Machine-learning estimates, not calculations

When P63/mmc Zn(0001) on Pn-3m Ag2O(100) is calculated with estimated r²SCAN+rVV10 (remark: this method failed a lab check: work of separation), the work of interfacial separation is 2.06 J m-2. When the MgO(110) (rock salt type)/TiAl(101) interface is calculated with estimated r²SCAN+rVV10 (remark: this method failed a lab check: a work of adhesion's change between two substrates), the work of separation (WoS) is 1.92 J m-2. When the Mo5Si3(101) (W5Si3 type)/Nb(110) interface is calculated with estimated r²SCAN+rVV10 (remark: this method has passed no lab check, and failed one on pairs that react), the work of separation (WoS) is 4.46 J m-2. When orthorhombic Y4C5(010) grown on hexagonal Zr(0001) is calculated with estimated r²SCAN+rVV10, the work of interfacial separation is 3.63 J m-2. We ran estimated r²SCAN+rVV10 on P6/mmm TaB2(10-12) on P4132 Ta3Al2C(100) and found that its work of interfacial separation is 4.35 J m-2. When hexagonal V2AlC(10-10) grown on orthorhombic Pd2B(010) is calculated with estimated r²SCAN+rVV10, the work of interfacial separation is 2.43 J m-2. We ran estimated r²SCAN+rVV10 on cubic LaCd(100) grown on tetragonal Hf5Te4(110) and found that its work of interfacial separation is 1.51 J m-2. When Au(001) on MgF2(110) (rutile structure) is calculated with estimated r²SCAN+rVV10 (remark: this method failed a lab check: a work of adhesion's change between two substrates), the work of separation (WoS) is 0.53 J m-2. We ran estimated r²SCAN+rVV10 on Cmce CoGe2(111) on Pm-3m ScF3(110) (remark: this method failed a lab check: work of separation) and found that its work of interfacial separation is 0.31 J m-2. When tetragonal CuAlS2(101) grown on rhombohedral B6P(01-12) is calculated with estimated r²SCAN+rVV10, the work of interfacial separation is 1.93 J m-2. We ran estimated r²SCAN+rVV10 on cubic SrMg(110) grown on cubic SrS(100) (remark: this method failed a lab check: work of separation) and found that its work of interfacial separation is 0.47 J m-2. When the Ta2C(0001) (anti-CdI2 type)/Na(110) interface is calculated with estimated r²SCAN+rVV10 (remark: this method has passed no lab check, and failed one on pairs that react), the work of separation (WoS) is 1.43 J m-2.